Values estimated by a neural network for real and hypothetical materials.

crystal  symmetry  system  functional  specific surface energy [J m⁻²]
Hf3ZrBN3  Pm-3m  (211) surface  ML-r²SCAN  2.40